Formula; Symmetry; Functional; ε(0)
Rb2ZnTe2; P21/c; ML-r2SCAN and r2SCAN+rVV10; 7.9